Y2S (Pnma, orthorhombic) | ML-DFT-HSE06 | estimated energy gap: 0.0 eV
LaNaGeTe3 (P2_1/m, monoclinic), evaluated at temperature T = 300 K | ML-r2SCAN+rVV10 | phonon thermal conductivity of the isotopically pure crystal: 0.9 W m⁻¹ K⁻¹